Estimated by a model fitted to DFT

1. zinc-blende SiGe, substitutional N on the Si sublattice beside Al on the Si site, an ordered alloy: surrogate HSE06 fixed-charge binding energy (q = -1) 0.23 eV
2. zinc-blende ZnS (space group F-43m), one Cr atom in an interstitial position immediately neighbouring Be substituting for Zn: estimated HSE06 binding energy (positive if they attract) (Be_Zn(0) + Cr_i(+2) → Be_Zn–Cr_i(+2)) 0.42 eV
3. quartz (SiO2) (space group P3221), complex of Al at a Si site and Sc on the Si site: ML-estimated HSE06 binding energy in the neutral charge state 0.74 eV
4. HfO2 (space group Pca21), In on Hf's site next to interstitial Hf: ML-estimated HSE06 stabilization energy of the pair in In_Hf(-1) + Hf_i(+4) → In_Hf–Hf_i(+3) 1.25 eV
5. monoclinic ZrO2, F_i-Zr_i complex: ML-estimated HSE06 binding energy in the neutral charge state 3.84 eV
6. diamond cubic Si, nearest-neighbour pair of Pd substituting for Si and substitutional Ag on the Si site: estimated HSE06 binding energy for all-neutral constituents 1.58 eV
7. rutile GeO2, Ga_O-Mo_Ge pair: surrogate HSE06 binding energy (positive if they attract) (Fermi level at the valence band's top) -2.55 eV
8. 4H-SiC (space group P63mc), complex of a silicon atom occupying a carbon site and a vacant carbon site: ML-predicted HSE06 association energy for Si_C(0) + v_C(-2) → Si_C–v_C(-2) 1.37 eV
9. cuprite (Cu2O), N atom occupying an O site next to a Cl_i interstitial: ML-estimated HSE06 binding energy, neutral complex from neutral partners 1.56 eV
10. bulk 2H-MoS2, Ca_Mo-Na_i complex: ML-predicted HSE06 neutral binding energy 1.86 eV
11. corundum (Al2O3), Sn_Al substitutional defect next to Mn occupying one Al site: ML-estimated HSE06 defect-pair binding energy for Mn_Al(0) + Sn_Al(+1) → Mn_Al–Sn_Al(+1) 0.16 eV
12. wurtzite AlN, Hf_Al-I_N pair: surrogate HSE06 binding energy, neutral complex from neutral partners 1.13 eV
13. zinc-blende CdTe (space group F-43m), Al replacing a Cd atom paired with substitutional In on the Cd sublattice: ML-predicted HSE06 energy released by the reaction Al_Cd(+1) + In_Cd(+1) → Al_Cd–In_Cd(+2) -0.21 eV
14. wurtzite ZnO, nearest-neighbor pair of a lithium interstitial and gallium replacing a zinc atom: ML-predicted HSE06 charge-neutral pair binding energy -0.56 eV
15. wurtzite GaN (space group P63mc), Hf_Ga-F_i complex: surrogate HSE06 neutral binding energy 3.55 eV
16. A-type La2O3, C on O's site next to F on O's site: estimated HSE06 binding energy for C_O(-2) + F_O(-1) → C_O–F_O(-3) 0.15 eV
17. rock-salt MgO, Na at a site normally held by Mg in the first coordination shell of Nb on the Mg sublattice: surrogate HSE06 neutral binding energy 5.59 eV
18. InGaZnO4 (space group P2/m), complex of the Y_In substitutional defect and a single Cd atom replacing Ga at nearest-neighbour separation, an ordered alloy: ML-predicted HSE06 binding energy with pair and constituents neutral 0.06 eV
19. In0.5Ga0.5As, with In and Ga in alternate (001) planes (the real alloy is mostly random), Mg_In-Sr_In complex: ML-estimated HSE06 binding energy associated with Mg_In(-1) + Sr_In(-1) + 2 h⁺ → Mg_In–Sr_In(0) -0.02 eV
20. Hf0.5Zr0.5O2 in hafnia's polar orthorhombic form, with Hf and Zr in alternate (001) planes, La replacing a Zr atom next to a Zr vacancy: ML-predicted HSE06 complex binding energy with E_F at the conduction band's bottom -0.14 eV
21. orthorhombic Si2N2O, Be on Si's site next to W on Si's site: ML-HSE06 binding energy (positive if they attract) (Be_Si(-2) + W_Si(+2) → Be_Si–W_Si(0)) 3.1 eV